Surrogate-model predictions

- beta-Si3N4, complex formed by Ta at the Si position and Al at the Si position: ML-hybrid DFT (HSE06) (remark: shallow levels aren't counted) double acceptor level (-/2-) below E_c 0.7 eV
- zinc-blende SiGe, complex formed by Sb at the Si position and Li at the Ge position, alloy with ordered site occupancy: ML-estimated hybrid DFT (HSE06) complex binding energy for (Li_{Ge}–Sb_{Si})⁰ formed from Li_{Ge}⁻ + Sb_{Si}⁺ (positive if bound) 1.15 eV
- rhombohedral LaAlO3 (R-3c), Sn on Al's site next to Zn on La's site: ML-estimated hybrid DFT (HSE06) complex binding energy for Fermi energy at the conduction band edge (positive if bound) 0.42 eV
- CuAu-I ordered InGaAs2 (P-4m2), Mg on Ga's site next to Si on As's site, an ordered alloy: ML-predicted hybrid DFT (HSE06) complex binding energy for neutral defects (positive if bound) -0.01 eV
- wurtzite GaN (P6_3mc, #186), complex formed by O in an interstitial position and Ti at the Ga position: ML-hybrid DFT (HSE06) complex binding energy for Fermi energy at the valence band edge (positive if bound) 0.28 eV
- 4H-SiC, complex formed by Sc at the Si position and Cr at the Si position: surrogate hybrid DFT (HSE06) (remark: shallow levels aren't counted) acceptor ionization energy (0/-) 0.97 eV
- 2H-MoS2, complex formed by Cu at the Mo position and Cl at the S position: estimated hybrid DFT (HSE06) (remark: shallow levels aren't counted) double acceptor level (-/2-) below E_c 0.48 eV
- anatase TiO2 (I4_1/amd, #141), complex formed by Na in an interstitial position and Y at the Ti position: surrogate hybrid DFT (HSE06) complex binding energy for neutral defects (positive if bound) 2.77 eV